Rough figures, taken from calculations and perturbed at random

- alpha-alumina (R-3c), substitutional lanthanum impurity at the aluminum site complexed with an oxygen interstitial: approximate hybrid DFT (HSE06) pairing energy for Fermi energy at mid-gap (isolated defects minus complex) 0.82 eV
- 2H-aluminum nitride, substitutional zinc impurity at the aluminum site complexed with an aluminum vacancy defect: approximate hybrid DFT (HSE06) (remark: Zn_Al–v_Al(-4) may not be converged; Zn_Al–v_Al can rearrange into a lower defect; v_Al can rearrange into a lower defect) pairing energy for Zn_{Al}^{-1} + Vac_{Al}^{-3} → (Zn_{Al}-Vac_{Al})^{-4} (isolated defects minus complex) -1.91 eV
- monoclinic hafnium oxide, substitutional strontium impurity at the hafnium site complexed with a substitutional tantalum impurity at the hafnium site: approximate hybrid DFT (HSE06) pairing energy for Sr_{Hf}^{-2} + Ta_{Hf}^{+1} → (Sr_{Hf}-Ta_{Hf})^{-1} (isolated defects minus complex) 0.29 eV
- sphalerite (zinc sulfide), substitutional aluminum impurity at the zinc site complexed with a substitutional aluminum impurity at the zinc site: approximate hybrid DFT (HSE06) pairing energy for neutral defects (isolated defects minus complex) 0.72 eV
- diamond cubic Si (Fd-3m), Au on Si's site next to S on Si's site: approximate hybrid DFT (HSE06) pairing energy for Fermi energy at the valence band edge (isolated defects minus complex) 0.78 eV
- h-boron nitride (P6_3/mmc), nitrogen-on-boron antisite defect complexed with a substitutional oxygen impurity at the nitrogen site: approximate hybrid DFT (HSE06) pairing energy for N_{B}^{0} + O_{N}^{+1} → (N_{B}-O_{N})^{+1} (isolated defects minus complex) 1.09 eV
- 4H-silicon carbide, substitutional nitrogen impurity at the carbon site complexed with a substitutional phosphorus impurity at the silicon site: approximate hybrid DFT (HSE06) pairing energy for N_{C}^{+1} + P_{Si}^{+1} → (N_{C}-P_{Si})^{+2} (isolated defects minus complex) -1.35 eV
- IGZO (P2/m), substitutional aluminum impurity at the gallium site complexed with a substitutional hafnium impurity at the indium site, ordered alloy: approximate hybrid DFT (HSE06) pairing energy for Al_{Ga}^{0} + Hf_{In}^{+1} → (Al_{Ga}-Hf_{In})^{+1} (isolated defects minus complex) -0.34 eV
- 2H-MoS2 (P63/mmc), P on S's site next to interstitial H: approximate hybrid DFT (HSE06) pairing energy for Fermi energy at the conduction band edge (isolated defects minus complex) 0.96 eV
- wurtzite gallium nitride (P6_3mc), substitutional cadmium impurity at the gallium site complexed with a substitutional iron impurity at the gallium site: approximate hybrid DFT (HSE06) pairing energy for neutral defects (isolated defects minus complex) 0.51 eV
- hafnium silicate (I4_1/amd), substitutional aluminum impurity at the silicon site complexed with a substitutional titanium impurity at the hafnium site: approximate hybrid DFT (HSE06) pairing energy for Al_{Si}^{-1} + Ti_{Hf}^{-2} → (Al_{Si}-Ti_{Hf})^{-3} (isolated defects minus complex) -0.88 eV
- bixbyite In2O3 (Ia-3), Ga on In's site next to a vacancy of In: approximate hybrid DFT (HSE06) pairing energy for Ga_{In}^{0} + Vac_{In}^{0} → (Ga_{In}-Vac_{In})^{0} (isolated defects minus complex) 0.2 eV